A fitted model's guesses:

We ran ML-r²SCAN+rVV10 with HSE06 band edges on ML BiOCl contacted by Tl (10-10) (remark: this method failed a lab check) and found that its electron injection barrier is -0.38 eV.
When ML Sb<sub>2</sub>Te<sub>3</sub> contacted by RuAl (110) is calculated with ML-r²SCAN+rVV10 with HSE06 band edges (remark: this method failed a lab check), the electron injection barrier is -0.14 eV.
We ran ML-r²SCAN+rVV10 with HSE06 band edges on ML GeSe contacted by NiSi<sub>2</sub> (111) (remark: this method failed a lab check) and found that its electron injection barrier is 1.02 eV.
When ML GeSe contacted by Zr (0001) is calculated with ML-r²SCAN+rVV10 with HSE06 band edges (remark: this method failed a lab check), the electron injection barrier is 1.13 eV.